Properties predicted by machine learning for known or invented materials (not calculations):

## a-Ge₅₇Se₄₃
ML-r2SCAN meta-GGA results
remark: a learned potential made the glass
static dielectric constant: 21.5

## Sr₃Ca₂Hf₅O₁₅ (space group No. 5)
ML-r2SCAN meta-GGA results
static dielectric constant: 27.1

## BaSr2Si6Ir4Au2 (space group P4/mbm), (310) surface
ML-r2SCAN meta-GGA results
work function: 3.62 eV

## TbMg (110) deposited on GaAs (110)
ML-r2SCAN+rVV10 results
remark: this method failed a lab check
work of separation: 2.27 J/m²

## amorphous Ag81Zr8Ge6W5 oxide
ML-r2SCAN+rVV10 results
remark: a learned potential made the glass
Young's modulus: 61 GPa

## AgCoP₂O₇ (space group No. 14)
ML-r2SCAN+U results
bulk modulus: 91 GPa

## interface between TiAl and F-terminated diamond (100)
ML-r2SCAN with HSE06 band edges results
remark: this method failed a lab check
electron barrier: 0.82 eV

## TaCoSiGe (space group R3m)
ML-r2SCAN meta-GGA results
shear modulus: 87 GPa

## CaY₂Sc (space group No. 123)
ML-r2SCAN meta-GGA results
predicted band gap: 0.00 eV

## SrTeSe₃ (space group No. 62), N_Se center
ML-HSE06 hybrid DFT results
remark: further charges may be stable
transition level above valence band (0/-1): 0.30 eV

## Mg₃Au₅(311) surface (space group No. 65)
ML-r2SCAN meta-GGA results
work function: 4.29 eV

## MgAlB3O7 (space group Cmme)
ML-r2SCAN meta-GGA results
static dielectric constant: 8.3

## NbVO₅ (space group No. 129)
ML-r2SCAN meta-GGA results
electron effective mass: 0.74 electron masses

## Zr₅Ta₆N₁₂ (space group No. 65)
ML-DFT (PBEsol) results
phonon-limited resistivity at 300 K: 38.7 μΩ cm

## BaSe2SO6 (space group C2), F on O's site
ML-r2SCAN with HSE06 band edges results
remark: further charges may be stable
transition level above valence band (0/-1): 2.61 eV

## YRh₂ (110) contact to Te (101̄0)
ML-r2SCAN+rVV10 with HSE06 band edges results
remark: this method failed a lab check
electron barrier: 0.36 eV